Surrogate-model predictions for materials that may not exist (not simulated directly):

When Sn4Cr6Hf (space group R-3m) is calculated with ML-r²SCAN, the largest sphere-integrated spin magnetic moment is 3.1 μB. We ran ML-r²SCAN on Mo2CoTi3Mg2Gd (space group P-43m) and found that its largest sphere-integrated spin magnetic moment is 7.0 μB. We ran ML-r2SCAN+U on FeRa2SbO6 (space group P-1) and found that its largest sphere-integrated spin magnetic moment is 4.0 μB. When Cu4Na2S3 (space group C2/m) is calculated with ML-r²SCAN, the largest sphere-integrated spin magnetic moment is 0.4 μB. When Cr2HfP (space group Cmcm) is calculated with ML-r²SCAN, the largest sphere-integrated spin magnetic moment is 2.4 μB. When V2CoMgO7 (space group P-1) is calculated with ML-r2SCAN+U, the largest sphere-integrated spin magnetic moment is 2.6 μB. When In2MnTi3 (space group P4/mmm) is calculated with ML-r²SCAN, the largest sphere-integrated spin magnetic moment is 2.7 μB. When GdLiTe2 (space group P-3) is calculated with ML-r2SCAN+rVV10, the largest sphere-integrated spin magnetic moment is 7.1 μB. We ran ML-r2SCAN+rVV10 on Cu2Ga2Nd4Sb2Se13 (space group Pnma) (remark: 4f moments left out) and found that its largest sphere-integrated spin magnetic moment is 0.5 μB. We ran ML-r²SCAN on Au12CoMg3 (space group P4/mmm) and found that its largest sphere-integrated spin magnetic moment is 2.3 μB. When Pd7Ni2Ba3 (space group R-3m) is calculated with ML-r²SCAN, the largest sphere-integrated spin magnetic moment is 1.0 μB. We ran ML-r2SCAN+U on CuGe2Pd3Se6O18 (space group P2_1/c) and found that its largest sphere-integrated spin magnetic moment is 0.7 μB. We ran ML-r2SCAN+U on Co2AlAmLa2Sr6O15 (space group P-1) and found that its largest sphere-integrated spin magnetic moment is 3.9 μB. We ran ML-r2SCAN+U on Cr4Si4O13 (space group P-1) and found that its largest sphere-integrated spin magnetic moment is 3.1 μB. We ran ML-r²SCAN on Cr2ZnPt (space group Cmmm) and found that its largest sphere-integrated spin magnetic moment is 3.1 μB. We ran ML-r2SCAN+U on MoSnCr3Sr3O13 (space group P2_1/c) and found that its largest sphere-integrated spin magnetic moment is 2.2 μB.